According to ML-HSE06 hybrid DFT, YSCl in P4_1 has a predicted lowest direct bandgap including spin-orbit interaction of 3.9 eV.